Source of all values: a machine-learned model estimating the named method's output, not calculations or measurements. Some random noise has been added.

The ML-estimated r2SCAN value of the interfacial dopant segregation energy for one F atom in an interstitial position at the buried interface of amorphous Zr0.7La0.3O1.85-covered Si(001) (remark: an idealized interface; a learned potential made the glass) is -1.81 eV.
The ML-estimated r2SCAN number for the solute segregation energy (energy with the dopant at its preferred interface site less that with it in the semiconductor) of the Be-on-Si substitution at the boundary between Si(110) and a film of PtTe2 (remark: an idealized interface) is about -1.6 eV.
In the ML-estimated r2SCAN description of one Se atom in place of a host Si atom located at the Si(110)/GdSi2 boundary (remark: an idealized interface), the interface segregation energy (lowest-energy interface site minus semiconductor bulk site) is about -3.0 eV.
Our ML-estimated r2SCAN estimate of the segregation energy (final minus initial energy as the dopant leaves the semiconductor interior for the best interface site) for an interface between Re and Si(001) containing interstitial Nb (remark: an idealized interface) is -1.49 eV.
With the ML-estimated r2SCAN functional, the interface segregation energy for the Rh/Ge(001) interface with interstitial W (remark: an idealized interface) works out to -3.28 eV.
Density functional theory with ML-estimated r2SCAN puts the best-site segregation energy (interface minus semiconductor interior) for an interstitial Li atom located at the Ge(111)/Ta2C boundary (remark: an idealized interface) at about -0.4 eV.
